{"formula": "melt-quenched amorphous Bi–Te–O (24.3 at.% Bi, 13.1 at.% Te and 62.6 at.% O)", "xc": "ML-r2SCAN+rVV10", "remark": "a learned potential made the glass", "formation energy [eV atom⁻¹]": -1.26}
{"formula": "Sr3PdBi2 intermetallic", "sg": "#62", "xc": "ML-r2SCAN meta-GGA", "remark": "without LO-TO splitting", "highest-frequency Γ mode without LO–TO splitting [1/cm]": 157}
{"formula": "gold aluminum telluride (AuAlTe2)", "sg": "#72", "case": "Si dopant on an Al site", "xc": "ML-HSE06 hybrid DFT", "remark": "further charges may be stable", "(+/0) CTL above the VBM [eV]": 1.30}
{"formula": "NaMoO6Sb", "sg": "#29", "xc": "ML-r2SCAN meta-GGA", "predicted energy gap [eV]": 2.83}
{"formula": "Pt3Pd5Ni4Mn2Ca3", "sg": "#11", "xc": "ML-r2SCAN meta-GGA", "bulk modulus B0 [GPa]": 125}
{"formula": "Al3Sc(111) in contact with B-ended NbB2(0001)", "xc": "ML-r2SCAN+rVV10", "remark": "this method failed a lab check", "interfacial cleavage energy [J/m^2]": 3.16}
{"formula": "aluminum thiophosphate", "sg": "#112", "case": "Mg dopant on an Al site", "xc": "ML-DD-RSH-CAM", "remark": "further charges may be stable", "(0/−) CTL above the VBM [eV]": 1.37}
{"formula": "Ru3Rh3Au2 intermetallic", "sg": "#72", "xc": "ML-r2SCAN meta-GGA", "free-carrier plasma frequency [eV]": 4.81}